Approximate values: calculated results with some random noise added.

With the approximate r2SCAN+rVV10 with HSE06 band edges functional, the conduction offset (film less substrate) for a film of Te(10-10) on PbO(100) works out to -0.93 eV.
Within the approximate DFT (r2SCAN) approximation, the segregation energy (from the interior of Si) for Na_i at the Si/Si0.75Ge0.25(001) heterointerface (at a coverage of 1.66 × 10¹⁴ atoms cm⁻²) (remark: the alloy is an ordered stand-in) takes the value -0.2 eV.
The segregation energy per defect for a (10-13) grain boundary in Ru with C in hole 2 and S for its tight atom, according to approximate r2SCAN (Ansatz, relaxing), is -0.8 eV.
Checked the approximate hybrid DFT (HSE06) transition level above valence band (-1/-2) for the Li-vacancy pair (Li_Zn–v_Zn) in SeZn (remark: Li_Zn–v_Zn can rearrange into a lower defect) and got 0.81 eV.
When migration of the Cu_Rh–v_Rh pair in Rh is treated with approximate DFT (r2SCAN), the vacancy formation energy is 1.8 eV.
Q: What is the approximate DFT (r2SCAN) free energy of segregation to grain boundaries for N in W at 400 K? A: -2.86 eV.
For a system consisting of Sn_Si at the a-Hf0.50Si0.50/Si contact (sample 3, plane 1, site 2, neighbours: 3 Hf, 3 Si), the approximate r2SCAN (VASP, unrelaxed, k points: 4, spin orbit: False) shift of the electron barrier is 0.05 eV.
The approximate LDA (Quantum ESPRESSO, on a learned potential's structure) segregation energy per defect for a Σ11(113) grain boundary in Cu with O in hole 1 is about -0.53 eV.
The approximate DFT (r2SCAN) result for the lowest energy found relative to the nearest pair (charge 0, 4.21 Å apart) of the Ga-Li pair (Ga_Mg–Li_Mg) in MgO is about -0.08 eV.
Our approximate DFT (r2SCAN) estimate of the lowest energy found relative to the nearest pair (charge 0, 4.98 Å apart) for the F-Sc pair (F_O–Sc_Hf) in m-HfO2 is 0.5 eV.
